Machine-learning estimates for materials that may not exist

| compound | space group | functional | m_e* [mₑ] |
|---|---|---|---|
| Ca₂MgS₃ | Pnma | ML-r²SCAN | 0.53 |
| CsBa₂Cr₂F₁₁ | I4/mmm | ML-r²SCAN+U | 5.2 |
| Y2GeWO8 | I-4 | ML-r²SCAN | 2.75 |
| SrGeVO₅ | C2/c | ML-r²SCAN+U | 2.07 |